the hexagonal Cr2AlC(0001)/orthorhombic AlGaN2(010) [wurtzite (10-10)] interface, coincidence cell 4 was studied in ML-r2SCAN+rVV10 with HSE06 band edges (remark: this method failed a lab check), where its Φ_Bn equals 2.0 eV.